Approximate values from a learned model for known or invented materials (not simulated directly):

crystal & space group & functional & bulk elastic modulus [GPa] \\
\hline
Mo$_{2}$Tc$_{5}$Ge$_{2}$ & I4/mmm & ML-r2SCAN meta-GGA & 266 \\
Sr$_{6}$Zn$_{6}$CuAu$_{11}$ & I4/mmm & ML-r2SCAN meta-GGA & 64 \\